crystal	theory	remark	elastic modulus (E) [GPa]
amorphous Si61H19N9W11 at 2.081 g/cm³	ML-r²SCAN+rVV10	a learned potential made the glass	95
glassy Si19Ge7Te74	ML-r²SCAN+rVV10	a learned potential made the glass	17.1
glassy As8Ge92	ML-r²SCAN+rVV10	a learned potential made the glass	73
glassy 27.5La2O3-55.1MgO-17.4Ga2O3 (mol%)	ML-r²SCAN+rVV10	a learned potential made the glass	94
amorphous N40Pd36Nb24 oxide	ML-r²SCAN+rVV10	a learned potential made the glass	51.9
amorphous Si28Ge5Se67	ML-r²SCAN+rVV10	a learned potential made the glass	12.7
amorphous P39In31Ga30 oxide	ML-r²SCAN+rVV10	a learned potential made the glass	75
amorphous Nb54P46 oxide	ML-r²SCAN+rVV10	a learned potential made the glass	59
glassy Si0.64Al0.26B0.1O1.661N0.106	ML-r²SCAN+rVV10	a learned potential made the glass	78
melt-quenched amorphous Mg38P6In56	ML-r²SCAN+rVV10	a learned potential made the glass	43.0
glassy Ge32In40Pb20Se8	ML-r²SCAN+rVV10	a learned potential made the glass	42.3
amorphous Sn33Si33Ga20Zn14 oxide	ML-r²SCAN+rVV10	a learned potential made the glass	93
glassy In0.82Te0.18O0.845N0.496	ML-r²SCAN+rVV10	a learned potential made the glass	92
glassy Ge27Si20Te38S15	ML-r²SCAN+rVV10	a learned potential made the glass	25.5
melt-quenched amorphous Fe56Si30Co14	ML-r2SCAN	a learned potential made the glass; the modulus is about 15% above a fully relaxed glass's	169
glassy 56.2Al2O3-29.7MgO-14.1SnO2 (mol%)	ML-r²SCAN+rVV10	a learned potential made the glass	149